compound  space group  system  theory  remark  result
β-Al0.5In0.25Ga1.25O3/β-Al1.5Ga0.5O3 on β-AlIn0.5Ga0.5O3(010)  -  -  an ML model of a dielectric-dependent hybrid + SOC  this method failed a lab check  CBO (β-Al1.5Ga0.5O3 relative to β-Al0.5In0.25Ga1.25O3) 1.17 eV
triclinic CaAlZn3GeS7  P-1  N-on-S substitution, under the most favorable growth conditions for the defect  ML-r2SCAN+rVV10 with HSE06 band edges  further charges may be stable  defect formation energy E^f for a mid-gap Fermi level 1.84 eV
LiAl2O4H  R-3m  -  ML-r²SCAN  -  formation enthalpy -2.74 eV/atom
amorphous Ge70Fe30 oxynitride with 45% N  -  -  ML-r2SCAN+rVV10  a learned potential made the glass  ΔE_f -1.06 eV/atom
Zn-S glass (49 at.% S, balance Zn)  -  -  ML-r2SCAN+rVV10  a learned potential made the glass  tensile modulus 54 GPa
largely disordered Zr3Pt/a-HfO2, interfacial oxygen 4.5 nm⁻²  -  -  ML-r²SCAN  a learned potential made the glass  unrelaxed work of separation 3.87 J m⁻²
TiW2Cr  F-43m  -  ML-r²SCAN  -  formation enthalpy 0.07 eV/atom
PtCoO2 on CdTe(110)  -  -  ML-r²SCAN  -  interfacial energy -1.02 J m⁻²